Neither calculated nor measured, every value below is a machine-learned model's estimate of what the named method would find. Some random noise has been added.

The estimated HSE06 number for the complex binding energy (sum of the two neutral formation energies minus that of the neutral pair) of the Li interstitial adjacent to Mn substituting for Si in silicon is about 1.6 eV.
In estimated HSE06, the attachment energy (one extra neutral interstitial joining a neutral cluster, positive if bound) associated with the defect in germanium made by adding a single Fe interstitial to a vacancy with two Bi on neighbouring lattice sites is 2.3 eV.
What does estimated HSE06 give for the binding energy (neutral pair relative to its separate neutral parts, positive if bound) of Zr at an interstitial site and one Ta atom in place of a host Ge atom on neighbouring sites in SiGe, ordered as zinc blende (the real alloy is random)? about 1.47 eV.
For interstitial Hf immediately neighbouring Pd substituting for Ge in SiGe, ordered as zinc blende (the real alloy is random) (remark: all defects neutral), the binding energy at the estimated HSE06 level of theory is about 2.22 eV.
If estimated HSE06 is used for the Au_i defect held at the Al3V complex in germanium (remark: all defects neutral), the resulting binding energy of the added interstitial is 4.4 eV.
For a system consisting of one Sr atom in place of a host Si atom immediately neighbouring a single Ru interstitial in Si (Fd-3m), the estimated HSE06 pair binding energy (neutral charge states, negative if unbound) is 2.7 eV.
For SiGe (F-43m) with the Co_i defect sitting right next to the Pd_Ge substitutional defect, we find the estimated HSE06 pair binding energy (energy of the isolated neutral defects minus that of the neutral pair) to be 1.4 eV.
This section concerns the first-neighbour pair formed by vanadium substituting for Si and the Pt interstitial in SiGe (F-43m), whose pairing energy (isolated neutral defects minus neutral pair, positive if bound) in estimated HSE06 is about 1.9 eV.
Note that the estimated HSE06 binding energy (energy released when two neutral defects form a neutral pair) for the 1NN complex of Ni on a host lattice site with the Cu interstitial in Si (Fd-3m) is about 1.7 eV.
Checked the estimated HSE06 neutral-pair binding energy (positive when the pair is more stable than its separate neutral parts) for a defect pair in silicon with Re on the Si sublattice next to a single Ge atom replacing Si and got -0.2 eV.
As for a cluster of one Zn substituted next to a vacancy in Ge (Fd-3m) with the Fe_i defect attached, the incremental binding energy (separate cluster and interstitial minus the combined complex, all neutral) with estimated HSE06 comes out at about 3.2 eV.
When SiGe, ordered as zinc blende (the real alloy is random) with the Br-on-Si substitution sitting right next to one C atom in place of a host Si atom is treated with estimated HSE06, the neutral complex binding energy is 1.1 eV.
Estimated defect-pair binding energy (all species neutral, positive for attraction) for the Ru interstitial adjacent to Sr at a site normally held by Si in SiGe (estimated HSE06): about 2.2 eV.
